Estimates for ideal, clean interfaces

Within ML-predicted r2SCAN+rVV10, a film of Ti5Al2C3(0001) (R-3m) on PtCoO2(0001) (R-3m) is found to have an ideal work of separation of 7.01 J/m².
Within ML-predicted r2SCAN+rVV10, a film of La2BiO2(101) (I4/mmm) on Cu2MgSiS4(010) (Pmn21) (remark: this method failed a lab check: work of separation) is found to have an ideal work of separation of 0.71 J/m².